Approximate values: calculated results with some random noise added.

The approximate r2SCAN number for the lowest total energy found for defects 4.43 Å apart minus that of the nearest pair in the -3 charge state of the gallium–carbon complex (Ga$_{Hf}$–C$_{O}$) in ordered Hf$_{0.5}$Zr$_{0.5}$O$_{2}$ (Pc, long-range-ordered alloy) is about 0.36 eV.
Modelling the silicon–sulfur complex (Si$_{As}$–S$_{As}$) in cubic AsGa with approximate r2SCAN, one finds that the lowest total energy found for defects 5.67 Å apart minus that of the nearest pair in the 0 charge state is 0.0 eV.
In the approximate r2SCAN description of Ge on Si's site next to Sb on Si's site in diamond cubic Si (Fd-3m), the lowest total energy found for defects 3.85 Å apart minus that of the nearest pair in the +1 charge state is 0.10 eV.
At the approximate r2SCAN level, the lowest total energy found for defects 3.85 Å apart minus that of the nearest pair in the -1 charge state for the gallium–calcium complex (Ga$_{Al}$–Ca$_{Al}$) in corundum (Al$_{2}$O$_{3}$) is -0.01 eV.
Using approximate r2SCAN, we find that the lowest total energy found for defects 3.85 Å apart minus that of the nearest pair in the 0 charge state for the zirconium–zinc complex (Zr$_{Al}$–Zn$_{Al}$) in sapphire (Al$_{2}$O$_{3}$) is about 0.22 eV.
